The numbers that follow are not calculations or measurements: all are machine-learned estimates of what the specified method would give. Some random noise has been added.

Evaluating the pair binding energy for substitutional Sr in the first coordination shell of a single Ti interstitial in silicon (remark: all defects neutral) with surrogate HSE06 gives 2.72 eV.
The surrogate HSE06 functional places the total complex binding energy (summed formation energies of the neutral constituents minus that of the neutral cluster) for the vacancy-dopant cluster Mg3TeV in germanium at 5.34 eV.
Checked the surrogate HSE06 neutral-state binding energy for a complex of the Nb_i defect and substitutional Ru at nearest-neighbour separation in silicon and got 2.1 eV.
In the surrogate HSE06 description of the defect in Ge made by adding the Ti interstitial to the In2V complex (remark: all defects neutral), the incremental interstitial binding energy is 2.09 eV.
